# Estimates from a network trained on simulations for real and hypothetical materials (not calculations)

Ga6Rb3Ge7As4 in F-43m, (110) surface plane; ML-r2SCAN+rVV10; surface energy: 0.67 J/m2
PaNaGeO5 in C2/c; ML-r2SCAN meta-GGA; hole mass: 2.28 m_e
Nb3SeIBr6 in P3m1; ML-HSE06 hybrid DFT; estimated band gap: 1.48 eV
AgLa4S2 in Cmcm, (023) surface plane; ML-r2SCAN meta-GGA; work function: 2.69 eV
Ba3Pt on a-HfO2; ML-r2SCAN meta-GGA (remark: a learned potential made the glass; this method failed a lab check); effective work function: 3.24 eV
BiY2 in R-3m; ML-r2SCAN+rVV10; shear modulus: 28.1 GPa
hexagonal beryllium oxide (10-10) grown on orthorhombic calcium titanate (010); ML-r2SCAN+rVV10 with HSE06 band edges; valence offset (film less substrate): -0.35 eV
In2CuSi2N5 in R-3m, (10-11) surface plane, from the bulk band edges; ML-r2SCAN meta-GGA; ionization potential: 4.68 eV
Ni3Li6Rb5As3Se16 in P-43m, at 300 K; ML-r2SCAN+rVV10; isotopically pure lattice thermal conductivity: 0.52 W/(m K)
BaGeSb2 in I4/mcm; ML-r2SCAN+rVV10; formation energy: -0.61 eV/atom
Ga2ScF9 in P-3m1; ML-HSE06 hybrid DFT; electronic permittivity: 2.03
scandium trialuminide (111)/fluorite-type calcium fluoride (111); ML-r2SCAN+rVV10 (remark: this method failed a lab check); work of separation: 0.44 J/m²
WNi4 on a germanium(110) substrate; ML-r2SCAN with HSE06 band edges (remark: this method failed a lab check); electron barrier: 0.58 eV
Bi (elemental bismuth) in R-3m, isolated In impurity; ML-r2SCAN+rVV10; heat of solution from its element: 0.29 eV
Ba2MgSn3 in Cm; ML-r2SCAN meta-GGA; bulk modulus: 34.6 GPa
VZrN3 in Pm-3m; ML-r2SCAN meta-GGA; shear modulus: 113 GPa
bilayer ZrTiTe4; ML-r2SCAN+rVV10 (remark: this method failed a lab check); work of separation: 0.343 J/m²
Pd3Mo on amorphous HfSiO4 with 4.5 O/nm² between them; ML-r2SCAN meta-GGA (remark: a learned potential made the glass; this method failed a lab check); effective work function: 5.49 eV
YVO4 in I41/amd, F on O's site, in the growth that favours it most; ML-r2SCAN with HSE06 band edges (remark: further charges may be stable); formation energy with Fermi level in mid gap: -0.07 eV
Sn6Rb2Cs4Sb3As3 in P2_1; ML-HSE06 hybrid DFT; estimated band gap: 1.65 eV
W in P63/mmc, dilute Cu solute; ML-r2SCAN meta-GGA; heat of solution from its element: 1.46 eV
β-(Al0.375Ga0.625)2O3/β-Al0.5In0.25Ga1.25O3 heterostructure, coherently strained to (−201)-oriented β-Ga2O3; an ML model of a dielectric-dependent hybrid + spin-orbit coupling (remark: this method failed a lab check); electron barrier from the first layer into the second: -0.30 eV
Fm-3m Pt(100) on Pcca BiGaO3(100), fit 3; ML-r2SCAN+rVV10 with HSE06 band edges (remark: this method failed a lab check); electron barrier: 1.04 eV
ThWSi2 in Pnma, (112) surface; ML-r2SCAN+rVV10; work function: 4.08 eV
Zr (zirconium) in P6_3/mmc, isolated Cu impurity; ML-r2SCAN meta-GGA; heat of solution from its element: 0.58 eV
body-centered tetragonal indium(001)/tetragonal Rb2HgO2(001) interface; ML-r2SCAN+rVV10 (remark: this method failed a lab check); work of separation: 0.28 J/m²
ML zirconium nitride chloride/copper(110); ML-r2SCAN+rVV10 with HSE06 band edges (remark: this method failed a lab check); electron barrier: 0.05 eV
amorphous Si39Ta31La30 oxynitride with 40% N; ML-r2SCAN meta-GGA (remark: a learned potential made the glass); estimated gap with tail states: 2.80 eV
RTP (RTP); ML-HSE06 hybrid DFT; estimated band gap: 4.90 eV
NbW3 in I4/mmm; ML-PBEsol + spin-orbit coupling; resistivity at 300 K: 5.2 μΩ cm
amorphous Al61La31Si8 oxide; ML-r2SCAN meta-GGA (remark: a learned potential made the glass); estimated gap with tail states: 4.20 eV
Sn2SiO4 in R-3, at 300 K; ML-r2SCAN meta-GGA; isotopically pure lattice thermal conductivity: 5.9 W/(m K)